Machine-learning estimates, not calculations

ML-r2SCAN+rVV10 predicts that YPt2 (110) grown on Ta (110) has an ideal work of separation of 4.2 J/m2. ML-r2SCAN+rVV10 predicts that BiTi8O7 (010) grown on LaCuO2 (01-12) (remark: this method failed a lab check: work of separation) has an ideal work of separation of 1.3 J/m2. ML-r2SCAN+rVV10 gives I4/mmm WSi2(110) on Fm-3m Co2FeSi(111) an ideal work of separation of 4.6 J/m2. ML-r2SCAN+rVV10 gives InN (10-10) grown on InGa3N4 (010) [wurtzite (11-20)] an ideal work of separation of 1.8 J/m2. ML-r2SCAN+rVV10 gives P63/m Nb3S4(10-10) on Pnma SrY2O4(001) (remark: this method failed a lab check: work of separation) an ideal work of separation of 1.7 J/m2. ML-r2SCAN+rVV10 predicts that TiGa3 (112) grown on Nb5Si3 (100) has an ideal work of separation of 3.9 J/m2. ML-r2SCAN+rVV10 predicts that Rh(001) on WSi-ended W5Si3(110) (W5Si3 structure) (remark: this method has passed no lab check, and failed one on pairs that react) has an ideal work of separation of 5.7 J/m2. ML-r2SCAN+rVV10 predicts that Cmcm ScGe2(010) on P4/nmm CuMnAs(100) has an ideal work of separation of 2.2 J/m2. ML-r2SCAN+rVV10 gives Hf3AlN (001) grown on V3Si (111) an ideal work of separation of 4.1 J/m2. ML-r2SCAN+rVV10 gives Ag3Sn (100) grown on TiC (100) an ideal work of separation of 1.5 J/m2. ML-r2SCAN+rVV10 gives Ni3Sn4 (001) grown on CuTe (001) an ideal work of separation of 0.7 J/m2. ML-r2SCAN+rVV10 gives a Pd (111)/TiSi (110) stack (remark: this method has passed no lab check, and failed one on pairs that react) an ideal work of separation of 3.9 J/m2. ML-r2SCAN+rVV10 gives WC (10-10) grown on MgTa2O6 (100) (remark: this method failed a lab check: work of separation) an ideal work of separation of 0.9 J/m2. ML-r2SCAN+rVV10 predicts that V3Ge (111) grown on CaF2 (111) (remark: this method failed a lab check: work of separation) has an ideal work of separation of 1.5 J/m2. ML-r2SCAN+rVV10 predicts that BaHI (001) grown on BP (110) has an ideal work of separation of 0.3 J/m2. ML-r2SCAN+rVV10 predicts that FePt (001) grown on CaWO4 (001) (remark: this method failed a lab check: work of separation) has an ideal work of separation of 1.5 J/m2.